Tl₂Y₂CeSe₆ (thallium yttrium cerium selenide) (C2/m) / ML-r2SCAN+rVV10 shifted to the HSE06 gap / theoretical maximum power conversion efficiency of a 0.5 μm thick solar cell from direct absorption: 18.7 %
Ca₅Au₂O₈ (calcium gold oxide) (I4/mmm) / ML-r2SCAN shifted to the HSE06 gap / theoretical maximum power conversion efficiency of a 0.5 μm thick solar cell from direct absorption: 0.7 %
K₂NaRhCl₆ (potassium sodium rhodium chloride) (Fm-3m) / ML-r2SCAN+rVV10 shifted to the HSE06 gap / theoretical maximum power conversion efficiency of a 0.5 μm thick solar cell from direct absorption: 0.8 %
RbTlIn₂Te₄ (rubidium thallium indium telluride) (I422) / ML-r2SCAN shifted to the HSE06 gap+SOC / theoretical maximum power conversion efficiency of a 0.5 μm thick solar cell from direct absorption: 22.5 %
perovskite TlCoF₃ / ML-r2SCAN+U shifted to the HSE06 gap / theoretical maximum power conversion efficiency of a 0.5 μm thick solar cell from direct absorption: 0.0 %
C₉H₁₀FAsO₃ (Cc) / ML-r2SCAN+rVV10 shifted to the HSE06 gap / theoretical maximum power conversion efficiency of a 0.5 μm thick solar cell from direct absorption: 0.0 %
Ra₃HfTiSnO₉ (Amm2) / ML-r2SCAN shifted to the HSE06 gap / theoretical maximum power conversion efficiency of a 0.5 μm thick solar cell from direct absorption: 0.0 %
Ca2AlGaTe5 (Cmc21) / ML-r2SCAN+rVV10 shifted to the HSE06 gap / theoretical maximum power conversion efficiency of a 0.5 μm thick solar cell from direct absorption: 26.2 %
KLiTlCl3 (P21/m) / ML-r2SCAN+rVV10 shifted to the HSE06 gap / theoretical maximum power conversion efficiency of a 0.5 μm thick solar cell from direct absorption: 0.0 %
BaCaMn₂O₅ (barium calcium manganese oxide) (P4/mmm) / ML-r2SCAN+U shifted to the HSE06 gap / theoretical maximum power conversion efficiency of a 0.5 μm thick solar cell from direct absorption: 2.3 %
Rb₃YSc₂S₆ (rubidium yttrium scandium sulfide) (C2/m) / ML-r2SCAN+rVV10 shifted to the HSE06 gap / theoretical maximum power conversion efficiency of a 0.5 μm thick solar cell from direct absorption: 0.6 %
CsRb₂PuO₅ (cesium rubidium plutonium oxide) (Immm) / ML-r2SCAN shifted to the HSE06 gap / theoretical maximum power conversion efficiency of a 0.5 μm thick solar cell from direct absorption: 2.1 %
F₁₇H₁₇Si₃ (P-1) / ML-r2SCAN+rVV10 shifted to the HSE06 gap / theoretical maximum power conversion efficiency of a 0.5 μm thick solar cell from direct absorption: 0.1 %
AsPS4 (P21/m) / ML-r2SCAN+rVV10 shifted to the HSE06 gap / theoretical maximum power conversion efficiency of a 0.5 μm thick solar cell from direct absorption: 6.3 %
BaGd₂MgO₅ (barium gadolinium magnesium oxide) (Pnma) / ML-r2SCAN shifted to the HSE06 gap / theoretical maximum power conversion efficiency of a 0.5 μm thick solar cell from direct absorption: 0.0 %
Ba3Na4Sr9Sb4O24 (R-3) / ML-r2SCAN shifted to the HSE06 gap / theoretical maximum power conversion efficiency of a 0.5 μm thick solar cell from direct absorption: 0.0 %
CdC₅ONH₅Br₂ (C2/c) / ML-r2SCAN+rVV10 shifted to the HSE06 gap / theoretical maximum power conversion efficiency of a 0.5 μm thick solar cell from direct absorption: 0.0 %
Fr₂KZrOF₅ (I4mm) / ML-r2SCAN shifted to the HSE06 gap / theoretical maximum power conversion efficiency of a 0.5 μm thick solar cell from direct absorption: 0.0 %
TlGeVBr₆ (P312) / ML-r2SCAN+U+rVV10 shifted to the HSE06 gap / theoretical maximum power conversion efficiency of a 0.5 μm thick solar cell from direct absorption: 25.1 %
RbCeNb₃Ge₂Te₇ (P2₁) / ML-r2SCAN shifted to the HSE06 gap / theoretical maximum power conversion efficiency of a 0.5 μm thick solar cell from direct absorption: 19.7 %
Cs₂HfSe₃ (cesium hafnium selenide) (Cmcm) / ML-r2SCAN+rVV10 shifted to the HSE06 gap / theoretical maximum power conversion efficiency of a 0.5 μm thick solar cell from direct absorption: 14.8 %
Cs₃K₁₃Tl₁₂Sn₂Cl₃₆ (C2) / ML-r2SCAN+rVV10 shifted to the HSE06 gap / theoretical maximum power conversion efficiency of a 0.5 μm thick solar cell from direct absorption: 0.2 %
MgTiTeO6 (P-31c) / ML-r2SCAN shifted to the HSE06 gap / theoretical maximum power conversion efficiency of a 0.5 μm thick solar cell from direct absorption: 0.1 %
SeRuI₆ (R-3) / ML-r2SCAN shifted to the HSE06 gap / theoretical maximum power conversion efficiency of a 0.5 μm thick solar cell from direct absorption: 26.9 %
CsBiO₃ (cesium bismuth oxide) (R-3) / ML-r2SCAN shifted to the HSE06 gap / theoretical maximum power conversion efficiency of a 0.5 μm thick solar cell from direct absorption: 5.7 %
AlAsNCl₅ (P-1) / ML-r2SCAN+rVV10 shifted to the HSE06 gap / theoretical maximum power conversion efficiency of a 0.5 μm thick solar cell from direct absorption: 0.1 %
SrSeO4 (P2/c) / ML-r2SCAN shifted to the HSE06 gap / theoretical maximum power conversion efficiency of a 0.5 μm thick solar cell from direct absorption: 0.0 %
Mn₂Bi₃O₅I₃ (P-1) / ML-r2SCAN+U+rVV10 shifted to the HSE06 gap / theoretical maximum power conversion efficiency of a 0.5 μm thick solar cell from direct absorption: 3.0 %
Fr₂TaSBr₅ (I4mm) / ML-r2SCAN+rVV10 shifted to the HSE06 gap / theoretical maximum power conversion efficiency of a 0.5 μm thick solar cell from direct absorption: 2.6 %
Zn₃Sn₃As₂P₃N (P2/c) / ML-r2SCAN+rVV10 shifted to the HSE06 gap / theoretical maximum power conversion efficiency of a 0.5 μm thick solar cell from direct absorption: 20.8 %
Cs₃Mg₂NpS₆ (cesium magnesium neptunium sulfide) (C2/m) / ML-r2SCAN+rVV10 shifted to the HSE06 gap / theoretical maximum power conversion efficiency of a 0.5 μm thick solar cell from direct absorption: 16.2 %
Ba₄Ti₃O₁₀ (barium titanium oxide) (Fmm2) / ML-r2SCAN+rVV10 shifted to the HSE06 gap / theoretical maximum power conversion efficiency of a 0.5 μm thick solar cell from direct absorption: 0.1 %